Machine-learning estimates, not calculations

crystal	symmetry	case	functional	remark	result
α-Al2O3	R-3c	As on O's site next to F on O's site	ML-HSE	shallow levels aren't counted	(+/0) charge transition level above the VBM 3.15 eV
hafnon (HfSiO4)	-	niobium–carbon complex (Nb_{Hf}–C_{i})	ML-HSE	shallow levels aren't counted	(0/-) charge transition level above the VBM 4.2 eV
h-BN	P6_3/mmc, hexagonal	sodium–oxygen complex (Na_{B}–O_{N})	ML-HSE	shallow levels aren't counted	(0/-) charge transition level above the VBM 1.68 eV
monoclinic hafnium zirconium oxide HfZrO4	Pc, monoclinic	scandium–zinc complex (Sc_{Hf}–Zn_{Hf}), an ordered alloy	surrogate HSE	shallow levels aren't counted	(+/0) charge transition level above the VBM 0.6 eV
α-quartz SiO2	P3221	O on Si's site next to Sc on Si's site	ML-predicted HSE	shallow levels aren't counted	(2+/+) charge transition level above the VBM 0.01 eV
rutile TiO2	P4_2/mnm, tetragonal	calcium–rhenium complex (Ca_{Ti}–Re_{Ti})	ML-HSE	shallow levels aren't counted	(0/-) charge transition level above the VBM 2.62 eV
4H-SiC	P6_3mc, hexagonal	chlorine–potassium complex (Cl_{C}–K_{i})	ML-estimated HSE	shallow levels aren't counted	(0/-) charge transition level above the VBM 3.11 eV
beta-Ga2O3	C2/m	Ca on Ga's site next to a vacancy of O	ML-HSE	shallow levels aren't counted	(+/-) charge transition level above the VBM 3.27 eV
hexagonal La2O3	P-3m1	K on La's site next to Ta on La's site	ML-predicted HSE	shallow levels aren't counted	(2-/4-) charge transition level above the VBM 5.25 eV
monoclinic HfO2	-	iodine–lutetium complex (I_{O}–Lu_{Hf})	estimated HSE	shallow levels aren't counted	(2+/0) charge transition level above the VBM 1.4 eV
gallium antimonide GaSb	-	zirconium–vacancy complex (Zr_{Ga}–V_{Sb})	ML-HSE	shallow levels aren't counted	(2+/0) charge transition level above the VBM 0.11 eV
fluorite CaF2	-	vacancy–chromium complex (V_{F}–Cr_{i})	ML-HSE	shallow levels aren't counted	(0/-) charge transition level above the VBM 8.59 eV
ZnSe	-	zinc-site vacancy adjacent to potassium on the zinc site	ML-predicted HSE	shallow levels aren't counted	(0/-) charge transition level above the VBM 0.44 eV
Si2N2O	Cmc21	Be on Si's site next to interstitial F	ML-HSE	shallow levels aren't counted	(2-/3-) charge transition level above the VBM 3.34 eV
indium phosphide InP	-	silver–silver complex (Ag_{In}–Ag_{In})	ML-HSE	shallow levels aren't counted	(0/-) charge transition level above the VBM 0.29 eV
Si	-	selenium–beryllium complex (Se_{Si}–Be_{i})	ML-estimated HSE	shallow levels aren't counted	(2+/+) charge transition level above the VBM 0.56 eV
sphalerite (ZnS)	-	aluminum–nitrogen complex (Al_{Zn}–N_{i})	ML-estimated HSE	shallow levels aren't counted	(2+/+) charge transition level above the VBM 0.18 eV
cadmium telluride CdTe	-	carbon–oxygen complex (C_{Te}–O_{i})	ML-HSE	shallow levels aren't counted	(+/0) charge transition level above the VBM 0.13 eV
aluminum nitride AlN	-	iron–oxygen complex (Fe_{i}–O_{i})	ML-HSE	shallow levels aren't counted	(0/-) charge transition level above the VBM 2.9 eV
zinc oxide ZnO	-	arsenic–lithium complex (As_{O}–Li_{Zn})	surrogate HSE	shallow levels aren't counted	(0/-) charge transition level above the VBM 1.68 eV
cubic BAs	F-43m	Al on B's site next to interstitial N	estimated HSE	shallow levels aren't counted	(0/-) charge transition level above the VBM 0.7 eV
alpha-quartz GeO2	-	carbon–vacancy complex (C_{O}–V_{Ge})	ML-HSE	shallow levels aren't counted	(+/0) charge transition level above the VBM 3.3 eV
diamond-cubic Ge	Fd-3m	S on Ge's site next to interstitial Li	ML-estimated HSE	shallow levels aren't counted	(+/-) charge transition level above the VBM 0.73 eV
monoclinic ZrO2	P21/c	interstitial Fe next to interstitial Zr	ML-estimated HSE	shallow levels aren't counted	(2+/+) charge transition level above the VBM 4.22 eV